Machine-learning estimates for materials that may not exist (not first-principles results)

Cu2MgSiSe3S (space group Cm, #8), P incorporated on the Si sublattice (P_Si), under the most favorable growth conditions for the defect by ML-r2SCAN with HSE06 band edges (remark: further charges may be stable) -> formation energy with Fermi level in mid gap 2.0 eV
junction between In0.5625Ga0.4375Sb and In0.1875Al0.8125N, pseudomorphic on Al0.25Ga0.75N(10−10) by ML-HSE06 + spin-orbit coupling (remark: this method failed a lab check) -> hole barrier from the first layer into the second 2.5 eV
CsSc(SO4)2 (space group P1, #1) by ML-r²SCAN -> hole mass 13 m_e
Ba6AmO8 (barium americium oxide) (space group Fm-3m, #225) by ML-r2SCAN+D4 -> static dielectric constant 24
Sc6Sn2SbP3Se8 (space group Cm, #8) by ML-r2SCAN+rVV10 -> formation energy -1.4 eV/atom
single-layer ZrS3/PdBi2 by ML-r2SCAN+rVV10 with HSE06 band edges (remark: this method failed a lab check) -> electron barrier 0.1 eV
junction between SrHf0.75Ti0.25O3 and KNbO3, pseudomorphic on Ba0.5Sr0.5HfO3(001) by an ML model of a dielectric-dependent hybrid + spin-orbit coupling (remark: this method failed a lab check) -> hole barrier from the first layer into the second -0.5 eV
amorphous SiO2/HfO2 gate stack with 75% Ti–25% La oxide dipole layer by ML-r²SCAN (remark: a learned potential made the glass; this method failed a lab check; the HfO2 is largely crystalline) -> threshold shift -0.22 V
amorphous Sc70Co30 oxide by ML-r²SCAN (remark: a learned potential made the glass) -> static dielectric constant 19
amorphous Ta70Mo30 oxynitride with 30% N by ML-r2SCAN+rVV10 (remark: a learned potential made the glass) -> formation energy -2.3 eV/atom
melt-quenched amorphous Pd0.74Fe0.15Hf0.11 by ML-r²SCAN (remark: a learned potential made the glass; the modulus is about 15% above a fully relaxed glass's) -> Young's modulus 93 GPa
glassy Mg0.6Y0.4O1.2 by ML-r2SCAN+rVV10 (remark: a learned potential made the glass) -> formation energy -3.3 eV/atom
glassy Ge0.37Se0.32Sb0.31 by ML-r2SCAN+rVV10 (remark: a learned potential made the glass) -> density 5.3 g/cm³
RbLiCeBr3F3 (space group P-31c, #163) by ML-r2SCAN+rVV10 -> hole mass 6 m_e
Zr2TcO6 (space group P42/nmc) by ML-r2SCAN+U -> shear modulus 97 GPa
K3Sb (tripotassium antimonide) (space group Fm-3m, #225), Sb vacancy (V_Sb) by ML-DD-RSH-CAM (remark: further charges may be stable) -> transition level above valence band (+1/0) 1.9 eV
SrIn2O4 (space group P1) by ML-r²SCAN -> mean lattice thermal conductivity with one isotope of each element at 300 K by the Boltzmann equation in r2SCAN 2.4 W/(m K)
ZnFe2P4Ru2W7 (space group P3, #143) by ML-r²SCAN -> plasma frequency 1.9 eV
YMg3Bi intermetallic (space group P4/nmm, #129) by ML-r²SCAN -> plasma energy in r2SCAN 4.2 eV
glassy Hf0.54Zr0.26Ti0.2Ox by ML-r2SCAN+rVV10 (remark: a learned potential made the glass) -> density 7.4 g/cm³
YbYU2Po8 (space group Pmm2) by ML-r2SCAN+rVV10 -> predicted band gap 0.0 eV
Ta6CrSi2Ge2Se22 (space group Cc, #9) by ML-HSE06 -> predicted band gap 0.1 eV
Li7BiSe2 (lithium bismuth selenide) (space group Ibam, #72) by ML-HSE06 -> predicted band gap 1.8 eV
Fm-3m Rh2P(100) on Pnma Sr2Sn(001) by ML-r2SCAN+rVV10 with HSE06 band edges (remark: this method failed a lab check) -> electron barrier 0.4 eV
bilayer NbTe3 by ML-r2SCAN+rVV10 (remark: this method failed a lab check) -> work of separation 0.41 J/m²
AgAlS2 (silver thioaluminate) (space group P21, #4) by ML-HSE06 -> electronic permittivity 5.2
glassy In0.5B0.41Si0.09 by ML-r²SCAN (remark: a learned potential made the glass) -> density 6.0 g/cm³
glassy germanium titanium oxynitride (Ge0.69Ti0.31ON0.667) by ML-r2SCAN+rVV10 (remark: a learned potential made the glass) -> Young's modulus 104 GPa
SrBaGe (strontium barium germanide) (space group Pnma, #62) by ML-r²SCAN -> electron effective mass 0.3 m_e
CsSrBi intermetallic (space group F-43m, #216), (110) slab by ML-r2SCAN+rVV10 -> surface energy 0.4 J/m2
MnP6Ca (space group Fm-3m) by ML-r²SCAN -> bulk modulus 69 GPa
solid solution of arsenic in titanium at a temperature of 400 K by ML-r²SCAN -> free energy of segregation to grain boundaries -0.5 eV